SiGeAlOxNy glass (Si:Ge:Al = 89:7:4, O:N = 50:50) by ML-r2SCAN+rVV10 (remark: a learned potential made the glass) => density ρ 2.88 g/cm^3
SiAlLuOxNy glass (Si:Al:Lu = 70:26:4, O:N = 57:43) by ML-r2SCAN+rVV10 (remark: a learned potential made the glass) => density ρ 3.10 g/cm^3
Ge0.56Te0.23Se0.21 glass by ML-r2SCAN+rVV10 (remark: a learned potential made the glass) => density ρ 5.20 g/cm^3
TaHfOxNy glass (Ta:Hf = 75:25, O:N = 87:13) by ML-r2SCAN+rVV10 (remark: a learned potential made the glass) => density ρ 8.45 g/cm^3
Zr0.7Ba0.3O1.7 glass by ML-r2SCAN+rVV10 (remark: a learned potential made the glass) => density ρ 5.32 g/cm^3
amorphous Al56Si24Hf20 oxide by ML-r2SCAN+rVV10 (remark: a learned potential made the glass) => density ρ 4.41 g/cm^3
Ca0.27Si0.47As0.1Sb0.16 glass by ML-r2SCAN+rVV10 (remark: a learned potential made the glass) => density ρ 3.60 g/cm^3
Ni0.08Si0.86B0.06 glass by ML-r2SCAN meta-GGA (remark: a learned potential made the glass) => density ρ 3.86 g/cm^3
Ta0.69Si0.25Ti0.06O2.345 glass by ML-r2SCAN+rVV10 (remark: a learned potential made the glass) => density ρ 6.01 g/cm^3
Ga0.85Zr0.08Si0.07O1.575 glass by ML-r2SCAN+rVV10 (remark: a learned potential made the glass) => density ρ 5.01 g/cm^3
amorphous Zr43Nb35Pb22 oxide by ML-r2SCAN+rVV10 (remark: a learned potential made the glass) => density ρ 5.77 g/cm^3
Si0.33Te0.41Se0.26 glass by ML-r2SCAN+rVV10 (remark: a learned potential made the glass) => density ρ 3.94 g/cm^3
amorphous Ni72Al15Ti13 oxide by ML-r2SCAN+rVV10 (remark: a learned potential made the glass) => density ρ 4.92 g/cm^3
amorphous Ba40Hf31La21Al8 oxynitride with 14% N by ML-r2SCAN+rVV10 (remark: a learned potential made the glass) => density ρ 6.45 g/cm^3
AlZnOxNy glass (Al:Zn = 87:13, O:N = 85:15) by ML-r2SCAN+rVV10 (remark: a learned potential made the glass) => density ρ 3.36 g/cm^3
Si0.47Ba0.43Hf0.1O1.57 glass by ML-r2SCAN+rVV10 (remark: a learned potential made the glass) => density ρ 4.60 g/cm^3